Machine-learning estimates for real and hypothetical materials

ML-r2SCAN gives In$_2$CoIr$_3$Si$_4$ (P-4m2) a 13 component of the elastic stiffness tensor in Voigt notation of 139 GPa.

ML-HSE06 gives C$_{12}$H$_{26}$Cl$_4$N$_2$O$_2$Ag (P-1) an estimated electronic band gap E$_g$ with SOC included of 3.22 eV.

ML-HSE06 predicts that Ga$_4$Te$_3$ (Pnnm) has an estimated minimum direct band gap with spin-orbit coupling of 0.62 eV.

ML-r2SCAN+rVV10 gives IrSI (C2/m) a F$_{vib}$ including zero-point energy at 1000 K of -380 meV atom⁻¹.

ML-r2SCAN gives La$_6$Mg$_{23}$Ru (Fm-3m) a mean acoustic wave velocity of 2.93 km/s.

ML-r2SCAN+rVV10 predicts that Zr$_3$CTe (P-3) has a Young's modulus of elasticity of 186 GPa.

ML-r2SCAN+rVV10 gives MgMnTe$_4$ (P2$_1$/c) a 66 component of the elastic stiffness tensor in Voigt notation of 29.7 GPa.

ML-r2SCAN predicts that SrIr$_2$SnSb (P6$_3$/mmc) has a cohesive energy per atom with spin-orbit coupling (SOC) of 4.52 eV/atom.

ML-r2SCAN+rVV10 predicts that TaNbW$_2$Se$_2$S$_6$ (Pm) has a ratio of absorption cross-section to particle volume for a small sphere suspended in water at wavelengths of 700 to 1350 nm of 3.64 μm²/μm³.

ML-r2SCAN predicts that KNaTaOF5 (Pm) has an optical birefringence of 0.073.

ML-r2SCAN+U gives Fe$_3$Co$_4$Ir$_2$S$_3$O$_{20}$ (Fmm2) a max. atomic-sphere spin moment m$_s$ of 3.75 μ_B.

ML-r2SCAN predicts that CuAu$_2$Al$_5$ (Immm) has a ratio of absorption cross-section to particle volume for a small sphere suspended in water at wavelengths of 700 to 1350 nm of 4.90 μm²/μm³.